Crystal; Symmetry; System; Theory; Result
Mn9V3InHSe14; #9; 300 K; ML-r2SCAN+rVV10; lattice contribution to thermal conductivity in the isotopically pure limit 1.1 W/(m K)
RaCu2V2O8; #8; 300 K; ML-DFT (r2SCAN); lattice contribution to thermal conductivity in the isotopically pure limit 1.9 W/(m K)
CsK2Ag3Sb2; #166; -; ML-r2SCAN+rVV10; Tr(κL)/3 of the isotopically pure material at room temperature (BTE, r2SCAN functional) 0.8 W/(m K)
Mg2Ti3HgO9; #44; -; ML-r2SCAN+rVV10; Tr(κL)/3 of the isotopically pure material at room temperature (BTE, r2SCAN functional) 4 W/(m K)
Zn8Pt3W9O32; #160; 300 K; ML-DFT (r2SCAN); lattice contribution to thermal conductivity in the isotopically pure limit 4 W/(m K)
CaSbP2; #2; 300 K; ML-DFT (r2SCAN); lattice contribution to thermal conductivity in the isotopically pure limit 3.0 W/(m K)
Zn2OTe; P41212; temperature: 300; ML-DFT (r2SCAN); Tr(κL)/3 of the isotopically pure material at room temperature (BTE, r2SCAN functional) 3 W/(m K)
Na2CaSi2O6; #4; -; ML-DFT (r2SCAN); Tr(κL)/3 of the isotopically pure material at room temperature (BTE, r2SCAN functional) 2.3 W/(m K)
ZnSiP2; #33; temperature: 300; ML-DFT (r2SCAN); Tr(κL)/3 of the isotopically pure material at room temperature (BTE, r2SCAN functional) 30 W/(m K)
ZrOPo; #166; -; ML-DFT (r2SCAN); Tr(κL)/3 of the isotopically pure material at room temperature (BTE, r2SCAN functional) 7 W/(m K)
Cs3CeY3Se8; #166; temperature: 300; ML-r2SCAN+rVV10; Tr(κL)/3 of the isotopically pure material at room temperature (BTE, r2SCAN functional) 1.8 W/(m K)
KBa2AlSe4; #62; temperature: 300; ML-r2SCAN+rVV10; Tr(κL)/3 of the isotopically pure material at room temperature (BTE, r2SCAN functional) 0.5 W/(m K)
Ba2InSbO; #11; temperature: 300; ML-DFT (r2SCAN); Tr(κL)/3 of the isotopically pure material at room temperature (BTE, r2SCAN functional) 1.9 W/(m K)
Zn3TeO2; #9; -; ML-DFT (r2SCAN); Tr(κL)/3 of the isotopically pure material at room temperature (BTE, r2SCAN functional) 9 W/(m K)
Sr6GaCr(BO3)6; R-3; at 300 K; ML-r2SCAN+U; lattice contribution to thermal conductivity in the isotopically pure limit 3 W/(m K)
NbI2Cl2; #71; -; ML-r2SCAN+rVV10; Tr(κL)/3 of the isotopically pure material at room temperature (BTE, r2SCAN functional) 2.0 W/(m K)